Estimates, from a fitted model

# ML-estimated refractive index; ML-estimated average atomic volume [Å³]; ML-estimated Young's modulus [GPa]; ML-estimated Debye temperature [K]
As1 Ba1 Li1: 3.28 26.9 62 263
Fe3 O8 Re1: 2.62 10.71 202 503
CdH12Br2O6: 1.59 11.16 25.4 265
H2 Mg1 O5 Se1: 1.60 10.55 79 440
Al1 Be2 F2 O3 Rb1: 1.52 12.45 118 519
BaReN2O8: 1.81 14.63 32.8 208
Sr6Ge6Fe4CO25: 1.78 13.77 93 403
Br2 H4 O2 Sr1: 1.71 15.21 32.6 239
K2H4CuSe2Cl4: 1.76 20.5 19.9 192
Br3 Nb1 O1 (C2): 2.28 26.6 25.9 154
TaTlSi3O9: 1.75 14.81 108 401
Cs1 Eu1 O2: 1.97 19.74 85 252
B2 Fe3 O6: 1.85 9.95 122 507
SiO0.06C0.94: 2.57 10.55 396 1051
Ba3 Mg1 O6 Pd1: 2.12 15.29 135 353
Be3 Se6 Sn1 Sr2: 2.63 23.0 67 252
Cr3 Cs2 Cu2 O12: 1.93 17.11 34.5 233
FeAs3O9 (I-43d): 1.83 13.09 94 409
CuAgCl3 (P21/c): 2.10 21.4 22.1 166
As1 H4 N1 O3: 1.59 9.96 29.7 319
Cs2 O12 S3 Sr2: 1.56 16.77 38.4 263
Cs3Cu3GeBr4Cl9: 1.79 29.8 16.6 137
S4 Sb1 Yb1: 2.68 23.4 48.2 225
Cl4 H1 O8 Se2 Y1 (P2_12_12_1): 1.68 18.77 21.1 202
H2CoCClO3: 1.68 11.76 41.8 331
Nb0.7Ta0.3BiO4: 2.46 13.60 125 326
Al2GeO4 (Pnma): 1.88 11.38 173 591
Al3Fe2Br9Cl4: 1.76 29.2 17.2 150
Br7 Cs3 Mn2: 1.74 35.5 17.2 127
Na6Mg2C4SeO16: 1.53 11.59 72 464
Al1 Cs1 O8 S2: 1.55 14.61 57 365
Cd3 Cs1 Sb5 Sn2: 3.99 32.3 38.8 155